## Ta2MnSi15Mo10 (space group P-3m1)
ML-r²SCAN results
N(EF) with SOC: 0.281 per eV per atom

## LaGaAg2O4 (space group I-4), 300 K
ML-r²SCAN results
median group velocity of heat-carrying phonons: 1.55 km s⁻¹

## Be4MgCaP4 (space group P2/m)
ML-r²SCAN results
valence band DOS mass: 0.94 m_0

## Al9Pt2Dy3 (space group Immm)
ML-r²SCAN results
reflectivity at 550 nm: 55.2 %

## GeP (space group Pnma)
ML-r²SCAN results
glass limit of κ_lat: 0.688 W/(m K)

## BYO4 (space group I-4m2), 300 K
ML-r²SCAN results
frequency at 90% cumulative lattice thermal conductivity: 219 1/cm

## TiFe3Zn2 (space group P-3m1)
ML-r²SCAN results
Debye temp.: 345 K

## Al3Cu2Sr4 (space group C2/m)
ML-r²SCAN results
interband ε2 at 5 eV: 3.42